{"compound": "R-3m Bi4Se3 (0001)/F-43m BAs (110) interface", "method": "ML-r²SCAN+rVV10 with HSE06 band edges", "remark": "this method failed a lab check", "Schottky barrier Φn [eV]": 1.3}
{"compound": "Im-3m Nb (100)/R-3m BaGeF6 (11-20) interface", "method": "ML-r²SCAN+rVV10 with HSE06 band edges", "remark": "this method failed a lab check", "Schottky barrier Φn [eV]": 1.3}
{"compound": "Pm-3m LuMg(100) on P2/c YTaO4(001)", "method": "ML-r²SCAN+rVV10 with HSE06 band edges", "remark": "this method failed a lab check", "Schottky barrier Φn [eV]": 0.9}
{"compound": "Pnma Ni2Ge (001)/Fm-3m CaF2 (111) interface", "method": "ML-r²SCAN+rVV10 with HSE06 band edges", "remark": "this method failed a lab check", "Schottky barrier Φn [eV]": 3.5}
{"compound": "P63/mmc Ti3Al(0001) on Fm-3m MgSe(100)", "method": "ML-r²SCAN+rVV10 with HSE06 band edges", "remark": "this method failed a lab check", "Schottky barrier Φn [eV]": -0.2}
{"compound": "Im-3m Nb (110)/Fm-3m LaN (100) interface", "method": "ML-r²SCAN+rVV10 with HSE06 band edges", "remark": "this method failed a lab check", "Schottky barrier Φn [eV]": -0.5}
{"compound": "Fm-3m Au (110)/R-3c NdAlO3 (11-20) interface", "method": "ML-r²SCAN+rVV10 with HSE06 band edges", "remark": "this method failed a lab check; 4f levels left out", "Schottky barrier Φn [eV]": 2.5}
{"compound": "P63/mcm Zr5Si3 (10-10)/P63/mmc GaS (0001) interface", "method": "ML-r²SCAN+rVV10 with HSE06 band edges", "remark": "this method failed a lab check", "Schottky barrier Φn [eV]": 1.2}
{"compound": "Pnma Pt2Ge3 (100)/Fm-3m Mg2Ge (111) interface", "method": "ML-r²SCAN+rVV10 with HSE06 band edges", "remark": "this method failed a lab check", "Schottky barrier Φn [eV]": 0.1}
{"compound": "Pm-3m LaMg (100)/Pbcn BiVO4 (001) interface", "method": "ML-r²SCAN+rVV10 with HSE06 band edges", "remark": "this method failed a lab check", "Schottky barrier Φn [eV]": 0.3}
{"compound": "Fm-3m TiN (100)/Pnma LaGaO3 (100) interface", "method": "ML-r²SCAN+rVV10 with HSE06 band edges", "remark": "this method failed a lab check", "Schottky barrier Φn [eV]": 1.2}
{"compound": "Pm-3m ZrIr3 (111)/F-43m SiGe (100) interface", "method": "ML-r²SCAN+rVV10 with HSE06 band edges", "remark": "this method failed a lab check", "Schottky barrier Φn [eV]": 0.8}
{"compound": "Cmcm YSi(010) on R-3m CdCN2(01-12)", "method": "ML-r²SCAN+rVV10 with HSE06 band edges", "remark": "this method failed a lab check", "Schottky barrier Φn [eV]": 1.3}
{"compound": "P-62m TaN(10-11) on R3m MoS2(0001)", "method": "ML-r²SCAN+rVV10 with HSE06 band edges", "remark": "this method failed a lab check", "Schottky barrier Φn [eV]": 0.5}
{"compound": "I41/amd MoB (001)/I4/mmm Ba2ZrS4 (001) interface", "method": "ML-r²SCAN+rVV10 with HSE06 band edges", "remark": "this method failed a lab check", "Schottky barrier Φn [eV]": -0.7}
{"compound": "P63/mmc Lu(0001) on Fd-3m Si(111), fit 2", "method": "ML-r²SCAN+rVV10 with HSE06 band edges", "remark": "this method failed a lab check", "Schottky barrier Φn [eV]": 0.3}
{"compound": "Im-3m Na (110)/P-42m AgIn5Se8 (001) interface", "method": "ML-r²SCAN+rVV10 with HSE06 band edges", "remark": "this method failed a lab check", "Schottky barrier Φn [eV]": 0.0}
{"compound": "P-62m Pd2Si (0001)/I41/a SrZnF4 (001) interface", "method": "ML-r²SCAN+rVV10 with HSE06 band edges", "remark": "this method failed a lab check", "Schottky barrier Φn [eV]": 1.9}
{"compound": "Fm-3m Au(111) on Pnma Sn2S3(101)", "method": "ML-r²SCAN+rVV10 with HSE06 band edges", "remark": "this method failed a lab check", "Schottky barrier Φn [eV]": 0.5}
{"compound": "I4/mcm Ta2Ni (101)/Pbcn AlTaO4 (010) interface", "method": "ML-r²SCAN+rVV10 with HSE06 band edges", "remark": "this method failed a lab check", "Schottky barrier Φn [eV]": 0.6}
{"compound": "I4/mcm Zr2Ni (110)/P-6m2 InSe (0001) interface", "method": "ML-r²SCAN+rVV10 with HSE06 band edges", "remark": "this method failed a lab check", "Schottky barrier Φn [eV]": 0.7}
{"compound": "Ccce AuSn4 (110)/I4/mmm Li2CN2 (101) interface", "method": "ML-r²SCAN+rVV10 with HSE06 band edges", "remark": "this method failed a lab check", "Schottky barrier Φn [eV]": 2.9}
{"compound": "Fm-3m LaBi (100)/P4/nmm LaSF (001) interface", "method": "ML-r²SCAN+rVV10 with HSE06 band edges", "remark": "this method failed a lab check", "Schottky barrier Φn [eV]": -0.1}
{"compound": "Fm-3m Au (100)/P-4m2 InGaAs2 (100) [zincblende (110)] interface", "method": "ML-r²SCAN+rVV10 with HSE06 band edges", "remark": "this method failed a lab check", "Schottky barrier Φn [eV]": 0.1}
{"compound": "Fm-3m TiN (100)/Fm-3m MnS (100) interface", "method": "ML-r²SCAN+rVV10 with HSE06 band edges", "remark": "this method failed a lab check", "Schottky barrier Φn [eV]": 1.1}
{"compound": "Pm-3m HfRu (110)/P4/nmm LaSF (001) interface", "method": "ML-r²SCAN+rVV10 with HSE06 band edges", "remark": "this method failed a lab check", "Schottky barrier Φn [eV]": -0.2}
{"compound": "Fm-3m Ag(111) on Ibam SiSe2(010)", "method": "ML-r²SCAN+rVV10 with HSE06 band edges", "remark": "this method failed a lab check", "Schottky barrier Φn [eV]": 0.4}
{"compound": "Pm-3n Nb3Sn (100)/P42/nmc ZrO2 (001) interface", "method": "ML-r²SCAN+rVV10 with HSE06 band edges", "remark": "this method failed a lab check", "Schottky barrier Φn [eV]": 1.1}
{"compound": "Cmcm HfSi2 (010)/P63mc Al4SiC4 (10-10) interface", "method": "ML-r²SCAN+rVV10 with HSE06 band edges", "remark": "this method failed a lab check", "Schottky barrier Φn [eV]": 0.6}
{"compound": "P42/mnm IrO2 (100)/I-42d AgInSe2 (110) interface", "method": "ML-r²SCAN+rVV10 with HSE06 band edges", "remark": "this method failed a lab check", "Schottky barrier Φn [eV]": 0.0}
{"compound": "Fm-3m Au(111) on Imma MgB7(011), fit 3", "method": "ML-r²SCAN+rVV10 with HSE06 band edges", "remark": "this method failed a lab check", "Schottky barrier Φn [eV]": 1.4}
{"compound": "I4/mmm In (101)/I-43d Sc4C3 (100) interface, coincidence cell 2", "method": "ML-r²SCAN+rVV10 with HSE06 band edges", "remark": "this method failed a lab check", "Schottky barrier Φn [eV]": 0.6}